ML estimates (not first-principles results)

amorphous Si16Ge10As19Sb55
functional: ML-DFT-r2SCAN
remark: a learned potential made the glass
static dielectric constant: 26.1

CsCl-type thallium chloride (100) covered by cubic rubidium calcium fluoride (100)
functional: ML-r²SCAN+rVV10 with HSE06 band edges
ΔE_v (film relative to the substrate): -3.65 eV